Q: What does ML-r2SCAN with HSE06 band edges give for Al at the Zn position in ZnS (F-43m) (remark: further charges may be stable)?
A: The transition level above valence band (+1/0) is 3.37 eV.

Q: What does ML-HSE06 give for La at the Sr position in Mg6SrZr(BS3)6 (R-3) (remark: further charges may be stable)?
A: The transition level above valence band (+1/0) is 2.39 eV.

Q: What does ML-r2SCAN+rVV10 with HSE06 band edges give for H in an interstitial position in HfMo2O8 (P-31c) (remark: further charges may be stable)?
A: The transition level above valence band (+1/0) is 3.76 eV.

Q: What does ML-DD-RSH-CAM give for the K self-interstitial in K2GeSe3 (P-1) (remark: further charges may be stable)?
A: The transition level above valence band (+1/0) is 3.04 eV.

Task: estimate the ML-HSE06 result for Sr on Rb's site in RbDyS2 (R-3m) (remark: further charges may be stable; 4f levels left out).
Answer: transition level above valence band (+1/0) 3.19 eV

Task: estimate the ML-HSE06 result for Mn at the Bi position in BiVO4 (I41/a) (remark: further charges may be stable).
Answer: transition level above valence band (+1/0) 0.50 eV

Q: What does ML-HSE06 give for Te on Zn's site in Zn2TeS (P3m1) (remark: further charges may be stable)?
A: The transition level above valence band (+1/0) is 0.30 eV.

Q: What does ML-r2SCAN+rVV10 with HSE06 band edges give for the S self-interstitial in K4Cu2Te2S (Pbcn) (remark: further charges may be stable)?
A: The transition level above valence band (+1/0) is 0.07 eV.